# Machine-learning estimates for possibly hypothetical materials

Calculations on CdTe(100) (F$\bar{4}$3m) with a GdNbO$_{4}$(010) (C2/c) overlayer with ML-r2SCAN+rVV10 with HSE06 band edges (remark: 4f levels left out) yield a barrier height for holes going from GdNbO$_{4}$ to CdTe of -3.41 eV.
Calculations on TbNiSb(110) (F$\bar{4}$3m) with an Ar(111) (Fm$\bar{3}$m) overlayer, lattice match 3 with ML-r2SCAN+rVV10 with HSE06 band edges (remark: 4f levels left out) yield a barrier height for holes going from Ar to TbNiSb of -7.25 eV.
Calculations on Se(10$\bar{1}$0) (P3$_{1}$21) with a Sr$_{3}$V$_{2}$O$_{8}$(01$\bar{1}$2) (R$\bar{3}$m) overlayer with ML-r2SCAN+rVV10 with HSE06 band edges yield a barrier height for holes going from Sr$_{3}$V$_{2}$O$_{8}$ to Se of -2.10 eV.
Calculations on Pnma PrScO3(101) on P42/mnm TiO2(100) with ML-r2SCAN+rVV10 with HSE06 band edges (remark: 4f levels left out) yield a barrier height for holes going from PrScO$_{3}$ to TiO$_{2}$ of 0.02 eV.
Calculations on Fm-3m K2Pt(111) on Cmcm InPO4(010) with ML-r2SCAN+rVV10 with HSE06 band edges yield a barrier height for holes going from K$_{2}$Pt to InPO$_{4}$ of 3.61 eV.
Calculations on Pnma SrGd2O4(001) on P41212 SiO2(001) with ML-r2SCAN+rVV10 with HSE06 band edges (remark: 4f levels left out) yield a barrier height for holes going from SrGd$_{2}$O$_{4}$ to SiO$_{2}$ of 1.91 eV.
With ML-r2SCAN+rVV10 with HSE06 band edges, we obtain for InSb(110) (F$\bar{4}$3m) with a CdS(11$\bar{2}$0) (P6$_{3}$mc) overlayer a barrier height for holes going from CdS to InSb of -1.67 eV.
Calculations on Y$_{2}$Si$_{2}$O$_{7}$(010) (C2/m) with a PbClF(001) (P4/nmm) overlayer, lattice match 2 with ML-r2SCAN+rVV10 with HSE06 band edges yield a barrier height for holes going from PbClF to Y$_{2}$Si$_{2}$O$_{7}$ of -0.96 eV.
Calculations on CdP$_{2}$(100) (Pna2$_{1}$) with a CuBSe$_{2}$(101) (I$\bar{4}$2d) overlayer with ML-r2SCAN+rVV10 with HSE06 band edges yield a barrier height for holes going from CuBSe$_{2}$ to CdP$_{2}$ of 0.30 eV.
Calculations on CdSe(111)A (F$\bar{4}$3m) with a Sr$_{2}$NBr(10$\bar{1}$1) (R$\bar{3}$m) overlayer with ML-r2SCAN+rVV10 with HSE06 band edges yield a barrier height for holes going from Sr$_{2}$NBr to CdSe of 0.62 eV.
Calculations on Si$_{3}$N$_{4}$(10$\bar{1}$0) (P6$_{3}$/m) with a RbO(011) (Immm) overlayer with ML-r2SCAN+rVV10 with HSE06 band edges yield a barrier height for holes going from RbO to Si$_{3}$N$_{4}$ of 1.12 eV.
With ML-r2SCAN+rVV10 with HSE06 band edges, we obtain for Bi$_{4}$Ge$_{3}$O$_{12}$(110) (I$\bar{4}$3d) with a FeSe$_{2}$(010) (Pnnm) overlayer a barrier height for holes going from FeSe$_{2}$ to Bi$_{4}$Ge$_{3}$O$_{12}$ of 2.15 eV.
With ML-r2SCAN+rVV10 with HSE06 band edges, we obtain for BaSnO$_{3}$(100) (Pm$\bar{3}$m) with an AlGaAs$_{2}$(100) (P$\bar{4}$m2) [zincblende (110)] overlayer a barrier height for holes going from AlGaAs$_{2}$ to BaSnO$_{3}$ of 2.62 eV.
With ML-r2SCAN+rVV10 with HSE06 band edges, we obtain for CrN(100) (Fm$\bar{3}$m) with a RbAu(110) (Pm$\bar{3}$m) overlayer a barrier height for holes going from RbAu to CrN of 0.55 eV.
With ML-r2SCAN+rVV10 with HSE06 band edges, we obtain for P-4m2 Si3Ge(210) [diamond structure (310)] on P-4m2 CdZnTe2(100) [zincblende (110)] a barrier height for holes going from Si$_{3}$Ge to CdZnTe$_{2}$ of 0.63 eV.
With ML-r2SCAN+rVV10 with HSE06 band edges, we obtain for BeSe(111)A (F$\bar{4}$3m) with a GaSe(0001) (P6$_{3}$/mmc) overlayer, lattice match 2 a barrier height for holes going from GaSe to BeSe of -0.46 eV.
Calculations on NaN$_{3}$(11$\bar{2}$0) (R$\bar{3}$m) with a CaAgAs(10$\bar{1}$0) (P$\bar{6}$2m) overlayer with ML-r2SCAN+rVV10 with HSE06 band edges yield a barrier height for holes going from CaAgAs to NaN$_{3}$ of 3.66 eV.
With ML-r2SCAN+rVV10 with HSE06 band edges, we obtain for Ag$_{2}$BaSnS$_{4}$(010) (I222) with an AlSb(110) (F$\bar{4}$3m) overlayer a barrier height for holes going from AlSb to Ag$_{2}$BaSnS$_{4}$ of 0.13 eV.
With ML-r2SCAN+rVV10 with HSE06 band edges, we obtain for GdTaO$_{4}$(001) (P2/c) with a HfO$_{2}$(100) (P4$_{2}$/nmc) overlayer, lattice match 2 (remark: 4f levels left out) a barrier height for holes going from HfO$_{2}$ to GdTaO$_{4}$ of 0.63 eV.
Calculations on P2/c LuTaO4(11-1) on Pm-3m TlCl(100) with ML-r2SCAN+rVV10 with HSE06 band edges yield a barrier height for holes going from LuTaO$_{4}$ to TlCl of -2.63 eV.
Calculations on Fm-3m NaCl(100) on I-42d CuGaS2(103), fit 4 with ML-r2SCAN+rVV10 with HSE06 band edges yield a barrier height for holes going from NaCl to CuGaS$_{2}$ of -2.66 eV.
With ML-r2SCAN+rVV10 with HSE06 band edges, we obtain for CuAlO$_{2}$(01$\bar{1}$2) (R$\bar{3}$m) with an AlAs(110) (F$\bar{4}$3m) overlayer a barrier height for holes going from AlAs to CuAlO$_{2}$ of 0.97 eV.
Calculations on CdS(0001)B (P6$_{3}$mc) with a MgAs$_{4}$(100) (P4$_{1}$2$_{1}$2) overlayer, lattice match 3 with ML-r2SCAN+rVV10 with HSE06 band edges yield a barrier height for holes going from MgAs$_{4}$ to CdS of 1.25 eV.
Calculations on SiS$_{2}$(010) (Ibam) with a LaOCl(001) (P4/nmm) overlayer with ML-r2SCAN+rVV10 with HSE06 band edges yield a barrier height for holes going from LaOCl to SiS$_{2}$ of -0.94 eV.
With ML-r2SCAN+rVV10 with HSE06 band edges, we obtain for R-3 CrCl3(0001) on P63/mmc WSe2(0001), fit 2 a barrier height for holes going from CrCl$_{3}$ to WSe$_{2}$ of -3.18 eV.
With ML-r2SCAN+rVV10 with HSE06 band edges, we obtain for Tb$_{3}$TaO$_{7}$(010) (C222$_{1}$) with a C(100) (Fd$\bar{3}$m) overlayer (remark: 4f levels left out) a barrier height for holes going from C to Tb$_{3}$TaO$_{7}$ of 1.05 eV.
With ML-r2SCAN+rVV10 with HSE06 band edges, we obtain for R-3m Sb2Te2Se(0001) on R-3 ZnGeO3(0001) a barrier height for holes going from Sb$_{2}$Te$_{2}$Se to ZnGeO$_{3}$ of 2.27 eV.
Calculations on Al$_{2}$O$_{3}$(100) (C2/m) with a La$_{2}$Si$_{2}$O$_{7}$(001) (P2$_{1}$/c) overlayer with ML-r2SCAN+rVV10 with HSE06 band edges yield a barrier height for holes going from La$_{2}$Si$_{2}$O$_{7}$ to Al$_{2}$O$_{3}$ of -0.28 eV.
Calculations on R-3m KSmS2(0001) on R-3m MgAl2Se4(0001), fit 2 with ML-r2SCAN+rVV10 with HSE06 band edges (remark: 4f levels left out) yield a barrier height for holes going from KSmS$_{2}$ to MgAl$_{2}$Se$_{4}$ of 1.65 eV.
With ML-r2SCAN+rVV10 with HSE06 band edges, we obtain for SrCu$_{2}$O$_{2}$(101) (I4$_{1}$/amd) with a SrO(100) (Fm$\bar{3}$m) overlayer, lattice match 2 a barrier height for holes going from SrO to SrCu$_{2}$O$_{2}$ of -0.90 eV.
With ML-r2SCAN+rVV10 with HSE06 band edges, we obtain for BaTiO$_{3}$(11$\bar{2}$0) (R3m) with an AlN(10$\bar{1}$0) (P6$_{3}$mc) overlayer a barrier height for holes going from AlN to BaTiO$_{3}$ of 1.63 eV.
Calculations on Fm-3m Ba2MgWO6(100) on Imma MgB7(011) with ML-r2SCAN+rVV10 with HSE06 band edges yield a barrier height for holes going from Ba$_{2}$MgWO$_{6}$ to MgB$_{7}$ of -2.58 eV.